# ML estimates for known or invented materials

an ML model of a dielectric-dependent hybrid with spin–orbit coupling predicts that the junction between BaSnO₃ and KTaO₃ on a (001) KNb₀.₅Sb₀.₅O₃ substrate (remark: this method failed a lab check) has a hole barrier from BaSnO₃ into KTaO₃ of -0.3 eV.

an ML model of a dielectric-dependent hybrid with spin–orbit coupling gives the junction between β-AlGaO₃ and β-(AlₓGa₁₋ₓ)₂O₃ (x = 0.75) on a (001) β-Al₀.₇₅In₀.₂₅GaO₃ substrate (remark: this method failed a lab check) a hole barrier from β-AlGaO₃ into β-Al₁.₅Ga₀.₅O₃ of 0.2 eV.

an ML model of a dielectric-dependent hybrid with spin–orbit coupling predicts that the junction between β-Al₁.₂₅In₀.₂₅Ga₀.₅O₃ and β-(AlₓGa₁₋ₓ)₂O₃ (x = 0.625) on a (2̄01) β-Al₀.₅In₀.₅GaO₃ substrate (remark: this method failed a lab check) has a hole barrier from β-Al₁.₂₅In₀.₂₅Ga₀.₅O₃ into β-Al₁.₂₅Ga₀.₇₅O₃ of 0.1 eV.

an ML model of a dielectric-dependent hybrid with spin–orbit coupling gives the junction between β-AlGaO₃ and β-AlInₓGa₁₋ₓO₃ (x = 0.5) on a (001) β-Al₁.₂₅Ga₀.₇₅O₃ substrate (remark: this method failed a lab check) a hole barrier from β-AlGaO₃ into β-AlIn₀.₅Ga₀.₅O₃ of -0.3 eV.

an ML model of a dielectric-dependent hybrid with spin–orbit coupling gives the junction between β-(AlₓIn₁₋ₓ)₂O₃ (x = 0.75) and β-Al₀.₅In₀.₂₅Ga₁.₂₅O₃ on a (001) β-Al₀.₇₅Ga₁.₂₅O₃ substrate (remark: this method failed a lab check) a hole barrier from β-Al₁.₅In₀.₅O₃ into β-Al₀.₅In₀.₂₅Ga₁.₂₅O₃ of -0.3 eV.

an ML model of a dielectric-dependent hybrid with spin–orbit coupling predicts that the junction between Ba₀.₅Sr₀.₅Zr₀.₅Ti₀.₅O₃ and LaScO₃ on a (001) KNb₀.₅Sb₀.₅O₃ substrate (remark: this method failed a lab check) has a hole barrier from Ba₀.₅Sr₀.₅Zr₀.₅Ti₀.₅O₃ into LaScO₃ of -0.2 eV.

an ML model of a dielectric-dependent hybrid with spin–orbit coupling predicts that the junction between LaAlₓLu₁₋ₓO₃ (x = 0.75) and NaSbO₃ on a (001) NaTa₀.₂₅Sb₀.₇₅O₃ substrate (remark: this method failed a lab check) has a hole barrier from LaAl₀.₇₅Lu₀.₂₅O₃ into NaSbO₃ of 1.2 eV.

an ML model of a dielectric-dependent hybrid with spin–orbit coupling gives PbTi0.25Ge0.75O3/BiGaO3 on SrTiO3(001) (remark: this method failed a lab check) a hole barrier from PbTi₀.₂₅Ge₀.₇₅O₃ into BiGaO₃ of 0.0 eV.

an ML model of a dielectric-dependent hybrid with spin–orbit coupling predicts that the junction between PbZrₓTi₁₋ₓO₃ (x = 0.25) and SrHfₓTi₁₋ₓO₃ (x = 0.75) on a (001) BaHf₀.₇₅Sn₀.₂₅O₃ substrate (remark: this method failed a lab check) has a hole barrier from PbZr₀.₂₅Ti₀.₇₅O₃ into SrHf₀.₇₅Ti₀.₂₅O₃ of 1.1 eV.

an ML model of a dielectric-dependent hybrid with spin–orbit coupling predicts that the junction between NaSbO₃ and KTaO₃ on a (001) KTaO₃ substrate (remark: this method failed a lab check) has a hole barrier from NaSbO₃ into KTaO₃ of -0.3 eV.

an ML model of a dielectric-dependent hybrid with spin–orbit coupling gives the junction between NaTaO₃ and PbZrₓTi₁₋ₓO₃ (x = 0.25) on a (001) La₀.₅Y₀.₅ScO₃ substrate (remark: this method failed a lab check) a hole barrier from NaTaO₃ into PbZr₀.₂₅Ti₀.₇₅O₃ of -1.1 eV.

an ML model of a dielectric-dependent hybrid with spin–orbit coupling gives the junction between β-Al₀.₂₅In₀.₂₅Ga₁.₅O₃ and β-(AlₓGa₁₋ₓ)₂O₃ (x = 0.75) on a (010) β-Ga₂O₃ substrate (remark: this method failed a lab check) a hole barrier from β-Al₀.₂₅In₀.₂₅Ga₁.₅O₃ into β-Al₁.₅Ga₀.₅O₃ of 0.1 eV.

an ML model of a dielectric-dependent hybrid with spin–orbit coupling predicts that the junction between CaZrₓHf₁₋ₓO₃ (x = 0.5) and BaₓPb₁₋ₓHfO₃ (x = 0.5) on a (001) KTaO₃ substrate (remark: this method failed a lab check) has a hole barrier from CaZr₀.₅Hf₀.₅O₃ into Ba₀.₅Pb₀.₅HfO₃ of -0.9 eV.

an ML model of a dielectric-dependent hybrid with spin–orbit coupling gives NaNbO3/CaZrO3 on Ca0.5Pb0.5Zr0.5Hf0.5O3(001) (remark: this method failed a lab check) a hole barrier from NaNbO₃ into CaZrO₃ of 0.7 eV.

an ML model of a dielectric-dependent hybrid with spin–orbit coupling predicts that the junction between KNbO₃ and SrₓCa₁₋ₓSnO₃ (x = 0.5) on a (001) KTa₀.₂₅Nb₀.₇₅O₃ substrate (remark: this method failed a lab check) has a hole barrier from KNbO₃ into Sr₀.₅Ca₀.₅SnO₃ of 0.7 eV.

an ML model of a dielectric-dependent hybrid with spin–orbit coupling predicts that KTaO3/Sr0.5Ca0.5Zr0.5Hf0.5O3 on LaGa0.25In0.75O3(001) (remark: this method failed a lab check) has a hole barrier from KTaO₃ into Sr₀.₅Ca₀.₅Zr₀.₅Hf₀.₅O₃ of 0.4 eV.

an ML model of a dielectric-dependent hybrid with spin–orbit coupling predicts that the junction between SrHfₓTi₁₋ₓO₃ (x = 0.25) and KTaO₃ on a (001) SrSn₀.₅Ti₀.₅O₃ substrate (remark: this method failed a lab check) has a hole barrier from SrHf₀.₂₅Ti₀.₇₅O₃ into KTaO₃ of 0.2 eV.

an ML model of a dielectric-dependent hybrid with spin–orbit coupling gives the junction between SrₓPb₁₋ₓTiO₃ (x = 0.5) and PbHfₓTi₁₋ₓO₃ (x = 0.25) on a (001) Sr₀.₅Pb₀.₅Zr₀.₂₅Ti₀.₇₅O₃ substrate (remark: this method failed a lab check) a hole barrier from Sr₀.₅Pb₀.₅TiO₃ into PbHf₀.₂₅Ti₀.₇₅O₃ of 0.0 eV.

an ML model of a dielectric-dependent hybrid with spin–orbit coupling predicts that the junction between β-(AlₓGa₁₋ₓ)₂O₃ (x = 0.75) and β-Al₀.₇₅In₀.₅Ga₀.₇₅O₃ on a (2̄01) β-AlGaO₃ substrate (remark: this method failed a lab check) has a hole barrier from β-Al₁.₅Ga₀.₅O₃ into β-Al₀.₇₅In₀.₅Ga₀.₇₅O₃ of -0.8 eV.

an ML model of a dielectric-dependent hybrid with spin–orbit coupling gives the junction between BaZrₓSn₁₋ₓO₃ (x = 0.5) and BaSnO₃ on a (001) Ba₀.₅Ca₀.₅ZrO₃ substrate (remark: this method failed a lab check) a hole barrier from BaZr₀.₅Sn₀.₅O₃ into BaSnO₃ of 0.0 eV.

an ML model of a dielectric-dependent hybrid with spin–orbit coupling predicts that the junction between SrTiO₃ and CaHfO₃ on a (001) KTaO₃ substrate (remark: this method failed a lab check) has a hole barrier from SrTiO₃ into CaHfO₃ of 0.7 eV.

an ML model of a dielectric-dependent hybrid with spin–orbit coupling gives the junction between BaₓPb₁₋ₓHfO₃ (x = 0.5) and BaₓPb₁₋ₓZrO₃ (x = 0.5) on a (001) Ba₀.₅Pb₀.₅HfO₃ substrate (remark: this method failed a lab check) a hole barrier from Ba₀.₅Pb₀.₅HfO₃ into Ba₀.₅Pb₀.₅ZrO₃ of -0.1 eV.

an ML model of a dielectric-dependent hybrid with spin–orbit coupling gives the junction between KTaO₃ and PbTiₓGe₁₋ₓO₃ (x = 0.5) on a (001) LaScO₃ substrate (remark: this method failed a lab check) a hole barrier from KTaO₃ into PbTi₀.₅Ge₀.₅O₃ of -0.9 eV.

an ML model of a dielectric-dependent hybrid with spin–orbit coupling predicts that the junction between PbZrₓSn₁₋ₓO₃ (x = 0.25) and NaNbO₃ on a (001) YScO₃ substrate (remark: this method failed a lab check) has a hole barrier from PbZr₀.₂₅Sn₀.₇₅O₃ into NaNbO₃ of 0.6 eV.

an ML model of a dielectric-dependent hybrid with spin–orbit coupling predicts that β-In0.25Ga1.75O3/β-AlGaO3 on β-AlGaO3(001) (remark: this method failed a lab check) has a hole barrier from β-In₀.₂₅Ga₁.₇₅O₃ into β-AlGaO₃ of 0.2 eV.

an ML model of a dielectric-dependent hybrid with spin–orbit coupling predicts that the junction between β-(AlₓGa₁₋ₓ)₂O₃ (x = 0.25) and β-(InₓGa₁₋ₓ)₂O₃ (x = 0.25) on a (001) β-Ga₂O₃ substrate (remark: this method failed a lab check) has a hole barrier from β-Al₀.₅Ga₁.₅O₃ into β-In₀.₅Ga₁.₅O₃ of -0.1 eV.

an ML model of a dielectric-dependent hybrid with spin–orbit coupling predicts that β-Al0.75Ga1.25O3/β-Al0.5In0.25Ga1.25O3 on β-Al0.75Ga1.25O3(001) (remark: this method failed a lab check) has a hole barrier from β-Al₀.₇₅Ga₁.₂₅O₃ into β-Al₀.₅In₀.₂₅Ga₁.₂₅O₃ of -0.2 eV.

an ML model of a dielectric-dependent hybrid with spin–orbit coupling gives the junction between PbHfO₃ and BaHfₓSn₁₋ₓO₃ (x = 0.5) on a (001) SrZrO₃ substrate (remark: this method failed a lab check) a hole barrier from PbHfO₃ into BaHf₀.₅Sn₀.₅O₃ of 1.2 eV.

an ML model of a dielectric-dependent hybrid with spin–orbit coupling gives the junction between SrHfₓSn₁₋ₓO₃ (x = 0.25) and LaAlₓY₁₋ₓO₃ (x = 0.75) on a (001) KTaO₃ substrate (remark: this method failed a lab check) a hole barrier from SrHf₀.₂₅Sn₀.₇₅O₃ into LaAl₀.₇₅Y₀.₂₅O₃ of -0.7 eV.

an ML model of a dielectric-dependent hybrid with spin–orbit coupling predicts that the junction between β-(AlₓIn₁₋ₓ)₂O₃ (x = 0.75) and β-Al₀.₇₅In₀.₅Ga₀.₇₅O₃ on a (010) β-Al₀.₅Ga₁.₅O₃ substrate (remark: this method failed a lab check) has a hole barrier from β-Al₁.₅In₀.₅O₃ into β-Al₀.₇₅In₀.₅Ga₀.₇₅O₃ of -0.3 eV.

an ML model of a dielectric-dependent hybrid with spin–orbit coupling gives the junction between β-(InₓGa₁₋ₓ)₂O₃ (x = 0.125) and β-(AlₓGa₁₋ₓ)₂O₃ (x = 0.75) on a (001) β-Ga₂O₃ substrate (remark: this method failed a lab check) a hole barrier from β-In₀.₂₅Ga₁.₇₅O₃ into β-Al₁.₅Ga₀.₅O₃ of 0.3 eV.

an ML model of a dielectric-dependent hybrid with spin–orbit coupling predicts that the junction between BaₓPb₁₋ₓSnO₃ (x = 0.5) and AgTaO₃ on a (001) SrTiO₃ substrate (remark: this method failed a lab check) has a hole barrier from Ba₀.₅Pb₀.₅SnO₃ into AgTaO₃ of -0.3 eV.